Predictions of a model fitted to DFT for possibly hypothetical materials (not simulated directly)

[ML-r2SCAN+rVV10] Ti5Te4(110)/ZrP(10-10) [P-6m2] junction: contact potential difference V_CPD = -1.1 eV
[ML-r2SCAN+rVV10] MnIr(101)/Co2MnSi(110) junction: contact potential difference V_CPD = 0.2 eV